Surrogate-model predictions

TaMoN (001) (P4/nmm) covered by Zr (10-11) (P63/mmc) by ML-predicted r2SCAN+rVV10 -> separation work 3.39 J/m^2
Immm Sr2PdO3(001) on P-4m2 InGaSb2(100) [zincblende (110)] by ML-predicted r2SCAN+rVV10 -> separation work 0.46 J/m^2
Al (001)/Si-terminated FeSi-type CoSi (111) by ML-predicted r2SCAN+rVV10 (remark: this method has passed no lab check, and failed one on pairs that react) -> ideal work of separation (W_sep) 3.08 J/m^2
Sr3BiN (100) (Pm-3m) covered by LaSb (100) (Fm-3m) by ML-predicted r2SCAN+rVV10 (remark: this method failed a lab check: work of separation) -> separation work 0.99 J/m^2
CaO2 (001) (I4/mmm) covered by Sr2ZnN2 (001) (I4/mmm) by ML-predicted r2SCAN+rVV10 -> separation work 0.83 J/m^2
Hf2Ge (101) (I4/mcm) covered by Ti2AlN (0001) (P63/mmc) by ML-predicted r2SCAN+rVV10 -> separation work 3.76 J/m^2
CrGeTe3 (0001) (R-3) covered by TiB2 (0001) (P6/mmm) by ML-predicted r2SCAN+rVV10 (remark: this method failed a lab check: work of separation) -> separation work 2.45 J/m^2
HfTe2 (0001) (P-3m1) covered by Au (111) (Fm-3m) by ML-predicted r2SCAN+rVV10 -> separation work 0.74 J/m^2
Fm-3m Co2FeGa(100) on Fm-3m Ag(100) by ML-predicted r2SCAN+rVV10 -> separation work 3.38 J/m^2
Pm-3m NiAl(110) on Ibam Ba2ZnAs2(110) by ML-predicted r2SCAN+rVV10 (remark: this method failed a lab check: work of separation) -> separation work 0.77 J/m^2
In (101)/O-terminated delafossite-type PtCoO2 (01−11) by ML-predicted r2SCAN+rVV10 (remark: this method has passed no lab check, and failed one on pairs that react) -> ideal work of separation (W_sep) 2.06 J/m^2
ZrAl3 (001) (I4/mmm) covered by CuAl (001) (C2/m) by ML-predicted r2SCAN+rVV10 -> separation work 3.5 J/m^2
Pm-3m SrMg(110) on F-43m InSb(110) by ML-predicted r2SCAN+rVV10 (remark: this method failed a lab check: work of separation) -> separation work 1.31 J/m^2
Fm-3m Ag(100) on P63/mmc TaS2(0001) by ML-predicted r2SCAN+rVV10 -> separation work 1.38 J/m^2
ZnAl2O4 (100) (Fd-3m) covered by MnPt (001) (P4/mmm) by ML-predicted r2SCAN+rVV10 (remark: this method failed a lab check: work of separation) -> separation work 2.76 J/m^2
CuZn (110)/wurtzite-type AlN (11−20) by ML-predicted r2SCAN+rVV10 (remark: this method failed its lab check) -> ideal work of separation (W_sep) 1.57 J/m^2
Pt (001)/monoclinic tungsten trioxide-type WO3 (−101) by ML-predicted r2SCAN+rVV10 (remark: this method failed a lab check: a work of adhesion's change between two substrates) -> ideal work of separation (W_sep) 0.63 J/m^2
LaCu2 (10-10) (P6/mmm) covered by Pt2Si (112) (I4/mmm) by ML-predicted r2SCAN+rVV10 -> separation work 3.11 J/m^2
NbSb2 (20-1) (C2/m) covered by Bi2Ru2O7 (100) (Fd-3m) by ML-predicted r2SCAN+rVV10 -> separation work 1.32 J/m^2
YSe (100) (Fm-3m) covered by HgIn (10-14) (R-3m) by ML-predicted r2SCAN+rVV10 -> separation work 1.16 J/m^2
Pnma SrRuO3(010) on P-421c Pd4Se(100) by ML-predicted r2SCAN+rVV10 -> separation work 2.41 J/m^2
P63/mmc Ru(10-11) on Pm-3m TmAu(110) by ML-predicted r2SCAN+rVV10 -> separation work 3.94 J/m^2
Ag2BaS2 (10-11) (P-3m1) covered by Mg3Sb2 (10-11) (P-3m1) by ML-predicted r2SCAN+rVV10 -> separation work 0.99 J/m^2
FePd (001) (P4/mmm) covered by Y2C3 (100) (I-43d) by ML-predicted r2SCAN+rVV10 -> separation work 3.11 J/m^2